Mg3B6C8 (C2/c)
functional: ML-r²SCAN
effective mass (holes): 0.71 m₀

orthorhombic NaEr(CO3)2 (Pmc2_1, no. 26)
functional: ML-r²SCAN
effective mass (holes): 4.6 m₀

BaRa2OS2 (Pmmn)
functional: ML-r²SCAN
effective mass (holes): 1.33 m₀

orthorhombic Sr11La7PdSe10N7 (Imm2, no. 44)
functional: ML-r2SCAN+rVV10
effective mass (holes): 1.23 m₀

orthorhombic Ag4SeBr6 (Imm2, no. 44)
functional: ML-r2SCAN+rVV10
effective mass (holes): 1.73 m₀

Rb2Li2HfCd2Se5S (C2/m)
functional: ML-r2SCAN+rVV10
effective mass (holes): 0.89 m₀

monoclinic pentabismuth heptaoxide nitrate (P2_1/c, no. 14)
functional: ML-r²SCAN
effective mass (holes): 7.9 m₀

trigonal Ca4In(SH)S5 (P3m1, no. 156)
functional: ML-r2SCAN+rVV10
effective mass (holes): 1.65 m₀

monoclinic Sn11H8FN3O (Pc, no. 7)
functional: ML-r2SCAN+rVV10
effective mass (holes): 0.72 m₀

BaVFeSnF9 (P-1)
functional: ML-r2SCAN+U
effective mass (holes): 26.6 m₀

KGe3As3 (Pnma)
functional: ML-r2SCAN+rVV10
effective mass (holes): 0.68 m₀

Zn2InS2(PS4) (P-1)
functional: ML-r²SCAN
effective mass (holes): 1.51 m₀

monoclinic Sr5PbS6 (C2/m, no. 12)
functional: ML-r2SCAN+rVV10
effective mass (holes): 2.28 m₀

Bi2S2BrCl (P4/mbm)
functional: ML-r2SCAN+rVV10
effective mass (holes): 0.82 m₀

cubic magnesium hexafluorotitanate (Fm-3m, no. 225)
functional: ML-r²SCAN
effective mass (holes): 3.6 m₀

monoclinic NbSbO4 (P2_1, no. 4)
functional: ML-r²SCAN
effective mass (holes): 2.38 m₀